Machine-learning estimates, not calculations

Formula, Functional, Remark, Work of separation [J/m²]
SrF2(110) (Fm-3m) covered by Ag(110) (Fm-3m), surrogate r2SCAN+rVV10, this method failed a lab check: work of separation, 0.69
Ta5Si3(110) (I4/mcm) covered by Au(110) (Fm-3m), surrogate r2SCAN+rVV10, -, 3.84
Ti2GaN(10-11) (P63/mmc) covered by Dy(10-10) (P63/mmc), surrogate r2SCAN+rVV10, -, 2.71
BN(110) (F-43m) covered by Li(110) (Im-3m), surrogate r2SCAN+rVV10, this method failed a lab check: work of separation, 1.39
CuTe(001) (Pmmn) covered by Ti3Al(0001) (P63/mmc), surrogate r2SCAN+rVV10, -, 1.84
ScB12(110) (Fm-3m) covered by TiSi2(021) (Cmcm), surrogate r2SCAN+rVV10, -, 2.92
Be(0001) (P63/mmc) covered by TiN(100) (Fm-3m), surrogate r2SCAN+rVV10, -, 1.62
Ni3S2(10-11) (R32) covered by YPd3(110) (Pm-3m), surrogate r2SCAN+rVV10, -, 2.23
BaMoO4(001) (I41/a) covered by BaTiO3(11-20) (R3m), surrogate r2SCAN+rVV10, -, 0.84
W(111) (Im-3m) covered by Bi3Se4(0001) (R-3m), surrogate r2SCAN+rVV10, -, 2.22
Ga(010)/C54-structured TiSi2(001), surrogate r2SCAN+rVV10, "this method has passed no lab check, and failed one on pairs that react", 2.12
BiSe2(100) (C2/m) covered by Ni3Se2(10-11) (R32), surrogate r2SCAN+rVV10, this method failed a lab check: work of separation, 0.98
Li(110) (Im-3m) covered by HoHg(110) (Pm-3m), surrogate r2SCAN+rVV10, -, 1.49
Al5C3N(0001) (P63/mmc) covered by CuAl2(101) (I4/mcm), surrogate r2SCAN+rVV10, this method failed a lab check: work of separation, 1.17
LaFeO3(100) (Pnma) covered by TaN(10-11) (P-62m), surrogate r2SCAN+rVV10, this method failed a lab check: work of separation, 2.45
TaMoN(001) (P4/nmm) covered by Sb(0001) (R-3m), surrogate r2SCAN+rVV10, -, 0.82
P63/mmc CrSb(10-10) on I-4 Ni3P(110), surrogate r2SCAN+rVV10, -, 1.9
Ti3AlC2(0001) (P63/mmc) covered by HoMg(110) (Pm-3m), surrogate r2SCAN+rVV10, -, 2.88
W(110)/LaB6(111), surrogate r2SCAN+rVV10, "this method has passed no lab check, and failed one on pairs that react", 3.39
Rh(111) (Fm-3m) covered by Pt2B(0001) (P63/mmc), surrogate r2SCAN+rVV10, -, 4.24
FeSe2(001) (Pnnm) covered by Pt(111) (Fm-3m), surrogate r2SCAN+rVV10, this method failed a lab check: work of separation, 2.7
NbC(100) (Fm-3m) covered by Sr(10-11) (P63/mmc), surrogate r2SCAN+rVV10, -, 1.45
LaAlO3(110) (Pm-3m) covered by CaSnF6(01-12) (R-3), surrogate r2SCAN+rVV10, -, 1.24
Pm-3m YAg(100) on Pnma GdGaO3(100), surrogate r2SCAN+rVV10, this method failed a lab check: work of separation, 2.51